Surrogate-model predictions

## HfW₂(111) (Fd3̄m)/ZrSe₃(001) (P2₁/m) interface
estimated r2SCAN+rVV10 results
remark: this method failed a lab check: work of separation
W_sep: 3.34 J m⁻²

## LuS(100) (Fm3̄m)/ZnGeN₂(100) (Pna2₁) interface
estimated r2SCAN+rVV10 results
remark: this method failed a lab check: work of separation
W_sep: 2.36 J m⁻²

## Ru(0001) (P6₃/mmc)/PbI₂(0001) (P6₃mc) [4H polytype] interface
estimated r2SCAN+rVV10 results
remark: this method failed a lab check: work of separation
W_sep: 0.57 J m⁻²

## LiGa(110) (Fd3̄m)/Ta₃N₅(001) (Cmcm) interface
estimated r2SCAN+rVV10 results
remark: this method failed a lab check: work of separation
W_sep: 1.86 J m⁻²

## SrF₂(111) (Fm3̄m)/CuInSe₂(101) (I4̄2d) interface
estimated r2SCAN+rVV10 results
W_sep: 0.24 J m⁻²

## NdMg₂(110) (Fd3̄m)/RbCaF₃(110) (Pm3̄m) interface
estimated r2SCAN+rVV10 results
remark: this method failed a lab check: work of separation
W_sep: 1.06 J m⁻²

## IrGe₄(101̄1) (P3₁21)/HfSe₂(0001) (P3̄m1) interface
estimated r2SCAN+rVV10 results
remark: this method failed a lab check: work of separation
W_sep: 0.35 J m⁻²

## Ba₃P₄(110) (Fdd2)/GaSb(110) (F4̄3m) interface
estimated r2SCAN+rVV10 results
W_sep: 0.6 J m⁻²

## MoO₂(010) (P2₁/c)/Cs₂P₃(001) (Fmmm) interface
estimated r2SCAN+rVV10 results
remark: this method failed a lab check: work of separation
W_sep: 0.58 J m⁻²

## Ni₃Sn₄(001) (C2/m)/MgGeAs₂(001) (I4̄2d) interface
estimated r2SCAN+rVV10 results
remark: this method failed a lab check: work of separation
W_sep: 1.5 J m⁻²

## FeP₂(010) (Pnnm)/MgF₂(110) (P4₂/mnm) interface
estimated r2SCAN+rVV10 results
W_sep: 0.33 J m⁻²

## P-3m1 Ta2C(01-11) on F-43m GaAs(100)
estimated r2SCAN+rVV10 results
remark: this method failed a lab check: work of separation
W_sep: 2.47 J m⁻²